Rough figures, taken from calculations and perturbed at random

According to approximate DFT-HSE06, a pair made of Hf-site Al and Hf-site Lu ($\mathrm{Al_{Hf}}$–$\mathrm{Lu_{Hf}}$) in baddeleyite-type hafnium(IV) oxide (remark: the host may rearrange around Al_Hf–Lu_Hf(+1); a lower state of Al_Hf–Lu_Hf(+1) may be missing; the host may rearrange around Al_Hf(+1)) has a binding energy (($\mathrm{Al_{Hf}}$-$\mathrm{Lu_{Hf}}$)$^{•}$ formed from $\mathrm{Al_{Hf}}^{•}$ + $\mathrm{Lu_{Hf}}^{×}$, energy released on pairing) of 1.41 eV.